rhombohedral W3MgCa2O12 [R-3m]; ML-r²SCAN; shear elastic modulus: 58 GPa
Sr2Pt3ZnGa4 [P-4m2]; ML-r²SCAN; shear elastic modulus: 21.9 GPa